Neural-network predictions for materials that may not exist (not calculations):

ML-r2SCAN shifted to the HSE06 gap predicts that Bi10S24Se3 [C2] has an onset of direct absorption at 1 per μm of 2.06 eV. ML-r2SCAN+U shifted to the HSE06 gap predicts that AlLiO7P2 [P21] has an onset of direct absorption at 1 per μm of 8.76 eV. ML-r2SCAN+rVV10 shifted to the HSE06 gap gives Cs2ScSe4U [P2/m] an onset of direct absorption at 1 per μm of 0.80 eV. ML-r2SCAN+U shifted to the HSE06 gap predicts that F6LiRbW [P-31c] has an onset of direct absorption at 1 per μm of 6.03 eV.